A fitted model's guesses (not first-principles results).

Sc2AlAuC (P4/mmm) / ML-r2SCAN meta-GGA / modulus of rigidity: 78 GPa